Predictions of a model fitted to DFT for real and hypothetical materials:

ML-HSE06 with spin-orbit coupling where it matters, averaged at 300 K, over all directions gives KAgGeS3 (Pc) (carriers: holes) an average hole effective mass (HSE06) of 1.40 m_e.
an ML model of a dielectric-dependent hybrid+SOC gives the interface of LaGaO3 with BaTiO3, coherently strained to (001)-oriented LSAT (remark: this method failed a lab check) a ΔE_c (BaTiO3 relative to LaGaO3) of -2.26 eV.
an ML model of the study of adsorption in HSE06 (starting from r2SCAN's structures) predicts that a Bi2Na4S5(0 1 0) slab (Pnna) has an E_ad of H using HSE06 of 0.69 eV.
ML-r2SCAN gives the (001) surface of Ir7Zn4Si (Immm) a work function of 4.79 eV.
ML-r2SCAN+rVV10 predicts that a-As27Ge57S16 (remark: a learned potential made the glass) has a ρ of 4.71 g/cm^3.
ML-r2SCAN gives crystalline Cu3Ni deposited on a-HfSiO4, with 2 O/nm² at the interface (remark: a learned potential made the glass) an unrelaxed work of separation of 1.13 J/m^2.
ML-r2SCAN predicts that amorphous 67ZrO2-30SiO2-3GeO2 (mol%) (remark: a learned potential made the glass) has a low-frequency dielectric constant of 15.2.
ML-r2SCAN gives In3RuSc (Pm-3m) a modulus of rigidity of 48.6 GPa.
ML-r2SCAN+rVV10 gives C4H6O6Zn (P2_1/c) a modulus of rigidity of 17.7 GPa.
ML-r2SCAN+rVV10 gives InGeAsO6 (P321) an electron band mass of 0.259 m_e.
ML-RPBE gives a Cr4YSi(11-22) slab (P6/mmm) a RPBE E_ad(CH3) of 0.00 eV.
ML-r2SCAN gives BaCu2GeSe2S2 (Pmn2_1) an ion-clamped dielectric constant (r²SCAN) of 7.39.